TlAgBi2SnS5 [R3m], neutral Sn vacancy
functional: ML-r²SCAN+rVV10
change in net magnetic moment per vacancy: 0.000 μ_B

AgZnFeS4 [C2/m]
functional: ML-r²SCAN+U
Debye temperature θD: 237 K

CaFe2SiP [I4mm]
functional: ML-r²SCAN
Poisson coefficient: 0.222

Sr4AuP3 [P63/mmc]
functional: ML-r²SCAN
elastic stiffness constant C13: 26 GPa

β-K2SO4-type thallous selenate
functional: ML-r²SCAN
estimated logarithmic volume derivative of the minimum direct bandgap: 2.10 eV

Ti2MoPb [P4/mmm]
functional: ML-r²SCAN
bulk resistivity times mean free path along the axis where the product is largest: 17.3 ×10⁻¹⁶ Ω m²

Fe6ZrSb [P4/mmm]
functional: ML-r²SCAN
ε2 at 0.5 eV excluding the intraband (Drude) term: 61

CaPdIr2B [Pm]
functional: ML-r²SCAN
lowest plasmon energy ħω_pl: 14.4 eV

TiVCr2 [Fm-3m]
functional: ML-r²SCAN
magnetization M: 0.310 μB/atom

Bi2Te3 [R-3m], interstitial Te, in the growth that favours it most
functional: ML-r²SCAN+rVV10 with HSE06 band edges
remark: further charges may be stable
E_form at the VBM (q = 0): 1.82 eV

Li3ScBi2 (10-12) surface [P321]
functional: ML-r²SCAN
half the trace of the surface stress tensor (tensile positive): 0.33 N/m

V5Sn3C [P6_3/mcm]
functional: ML-r²SCAN
reflectivity at 550 nm: 49.1 %

Ag4Pt5Ga [P4/mmm]
functional: ML-r²SCAN
reflectivity at 650 nm: 63.3 %

LiDyScGa3S8 [P4mm]
functional: ML-r²SCAN
elastic stiffness constant C13: 36 GPa

YMoN3 [C2/c], 300 K
functional: ML-r²SCAN
percent of lattice heat conduction due to interband phonon tunneling: 5.6

CuFeAl4Se8 [F-43m]
functional: ML-r²SCAN
width of the magnon spectrum: 16.2 meV